Surrogate-model predictions

## P6/mmm YCu5(0001) on P-421m BaSe3(100)
ML-estimated r2SCAN+rVV10 results
remark: this method failed a lab check: work of separation
work per unit area to separate the interface into two free surfaces: 2.72 J/m2

## F-43m BeSe(110) on R-3c TeO3(01-12)
ML-estimated r2SCAN+rVV10 results
work per unit area to separate the interface into two free surfaces: 1.76 J/m2

## P6222 NbSi2(10-11) on P63/mmc InSe(0001)
ML-estimated r2SCAN+rVV10 results
remark: this method failed a lab check: work of separation
work per unit area to separate the interface into two free surfaces: 0.55 J/m2

## C2/c ZnSiO3(110) on F-43m AlAs(110)
ML-estimated r2SCAN+rVV10 results
work per unit area to separate the interface into two free surfaces: 1.12 J/m2

## film of LiZn(110) on Na(110)
ML-estimated r2SCAN+rVV10 results
work per unit area to separate the interface into two free surfaces: 0.97 J/m2

## Im-3m Li(100) on P-62m Yb3Si5(10-11)
ML-estimated r2SCAN+rVV10 results
work per unit area to separate the interface into two free surfaces: 1.7 J/m2

## film of NbO(110) on Ag(100)
ML-estimated r2SCAN+rVV10 results
work per unit area to separate the interface into two free surfaces: 1.38 J/m2

## film of Pt2Te3(0001) on IrSi(011)
ML-estimated r2SCAN+rVV10 results
work per unit area to separate the interface into two free surfaces: 0.98 J/m2

## film of KZnF3(100) on InS(100)
ML-estimated r2SCAN+rVV10 results
work per unit area to separate the interface into two free surfaces: 0.32 J/m2

## film of Cu15Si4(110) on Ca(110)
ML-estimated r2SCAN+rVV10 results
work per unit area to separate the interface into two free surfaces: 2.29 J/m2

## film of hexagonal NbN(10-10) on Ni3Sn4(001)
ML-estimated r2SCAN+rVV10 results
work per unit area to separate the interface into two free surfaces: 1.83 J/m2

## film of HfC(100) on Ni3Se2(10-11)
ML-estimated r2SCAN+rVV10 results
work per unit area to separate the interface into two free surfaces: 1.54 J/m2

## film of NiSb2(101) on cubic GeTe(100)
ML-estimated r2SCAN+rVV10 results
remark: this method failed a lab check: work of separation
work per unit area to separate the interface into two free surfaces: 0.71 J/m2

## film of Cr(110) on GaAs(110)
ML-estimated r2SCAN+rVV10 results
remark: this method failed a lab check: work of separation
work per unit area to separate the interface into two free surfaces: 2.54 J/m2

## film of Ti5Se4(110) on ScSe(100)
ML-estimated r2SCAN+rVV10 results
work per unit area to separate the interface into two free surfaces: 0.63 J/m2

## film of La2BiO2(101) on TiW(111) [bcc (111)]
ML-estimated r2SCAN+rVV10 results
work per unit area to separate the interface into two free surfaces: 2.59 J/m2

## P4/mbm YB4(100) on Pbcn V2C(010)
ML-estimated r2SCAN+rVV10 results
work per unit area to separate the interface into two free surfaces: 3.19 J/m2

## Cmcm BaZnOS(010) on Pnma SrCaSi(101)
ML-estimated r2SCAN+rVV10 results
work per unit area to separate the interface into two free surfaces: 0.65 J/m2

## film of InBr(010) on PbCl2(100)
ML-estimated r2SCAN+rVV10 results
work per unit area to separate the interface into two free surfaces: 0.23 J/m2

## film of PtSi(100) on InSb(111)A
ML-estimated r2SCAN+rVV10 results
remark: this method failed a lab check: work of separation
work per unit area to separate the interface into two free surfaces: 1.49 J/m2

## film of Pd2Ge(10-10) on HfGe2(010)
ML-estimated r2SCAN+rVV10 results
work per unit area to separate the interface into two free surfaces: 2.85 J/m2

## P63/mmc TaS2(0001) on I-42d AgAlS2(101)
ML-estimated r2SCAN+rVV10 results
remark: this method failed a lab check: work of separation
work per unit area to separate the interface into two free surfaces: 0.37 J/m2

## C2/c BiO2(100) on P63/mmc WSe2(0001)
ML-estimated r2SCAN+rVV10 results
work per unit area to separate the interface into two free surfaces: 0.27 J/m2

## film of Nb6C5(11-1) on Mo2GaC(0001)
ML-estimated r2SCAN+rVV10 results
work per unit area to separate the interface into two free surfaces: 4.29 J/m2